Machine-learning estimates, not calculations

crystal & functional & remark & result \\
\hline
MnPt(001) on AgScSe$_2$(10$\bar{1}$0) & estimated r2SCAN+rVV10 & this method failed a lab check: work of separation & separation work 1.98 J m-2 \\
BeTe(111)A on InVO$_4$(010) & estimated r2SCAN+rVV10 & - & separation work 1.55 J m-2 \\
CoGe$_2$(201) on Zr$_3$Te(110) & estimated r2SCAN+rVV10 & - & separation work 4.72 J m-2 \\
Pnma YFeO3(110) on P63mc GaN(10-10) & estimated r2SCAN+rVV10 & - & separation work 2.17 J m-2 \\
Zr$_3$O(10$\bar{1}$1) on CoSn$_2$(101) & estimated r2SCAN+rVV10 & - & separation work 2.62 J m-2 \\
Pca21 ZrO2(100) on Cmcm MgTi2O5(001) & estimated r2SCAN+rVV10 & - & separation work 1.31 J m-2 \\
NdBO$_3$(100) on AlPO$_4$(0001) & estimated r2SCAN+rVV10 & - & separation work 2.15 J m-2 \\
film of Li(110) on N-terminated antiperovskite-structured Ti$_3$AlN(001) & estimated r2SCAN+rVV10 & this method has passed no lab check, and failed one on pairs that react & ideal work of separation (W$_{sep}$) 1.62 J m-2 \\